Estimates from a network trained on simulations for known or invented materials (not simulated directly):

triclinic Pb2Mg5Ca3IClF18 [#1] / ML-r²SCAN+rVV10 / average electron effective mass 1.43 m0
monoclinic Ag2Ba5As2S [#12] / ML-r²SCAN+rVV10 / average electron effective mass 0.61 m0
hexagonal Ga2Cd4O7 [#194] / ML-DFT-r2SCAN / average electron effective mass 0.195 m0
BaTmCuS3 [Cmcm] / ML-HSE06 with spin-orbit coupling where it matters, over all directions / average electron effective mass 0.54 m0
monoclinic Ni3ZnMg3SrO8 [#13] / ML-DFT-r2SCAN / average electron effective mass 1.00 m0
tetragonal K2Bi2O2SeS [#99] / ML-DFT-r2SCAN / average electron effective mass 0.260 m0
monoclinic Sn2Al2Te5 [#12] / ML-r²SCAN+rVV10 / average electron effective mass 0.34 m0
monoclinic MgCl2·2H2O [#12] / ML-r²SCAN+rVV10 / average electron effective mass 0.42 m0
orthorhombic GaCaNaF6 [#36] / ML-DFT-r2SCAN / average electron effective mass 0.62 m0
trigonal PdCa2Na3F9 [#164] / ML-DFT-r2SCAN / average electron effective mass 27.3 m0
orthorhombic FrH2AsO4 [#43] / ML-DFT-r2SCAN / average electron effective mass 0.46 m0
tetragonal GaSi2Sb [#111] / ML-r²SCAN+rVV10 / average electron effective mass 0.265 m0
rhombohedral Be2BiRbF8 [#155] / ML-DFT-r2SCAN / average electron effective mass 3.5 m0
rhombohedral AuCs7Se8S2 [#167] / ML-r²SCAN+rVV10 / average electron effective mass 1.58 m0
monoclinic InCuNaCl6 [#5] / ML-r²SCAN+rVV10 / average electron effective mass 18.5 m0
monoclinic CoInO3 [#15] / ML-r²SCAN+U / average electron effective mass 2.9 m0